Output of a DFT surrogate for real and hypothetical materials (not simulated directly):

compound; theory; remark; ΔE_c (AlAs0.5P0.5 relative to Si0.25Ge0.75) [eV]
Si0.25Ge0.75/AlAs0.5P0.5 on GaAs(001); ML-HSE06 + SOC; this method failed a lab check; -0.24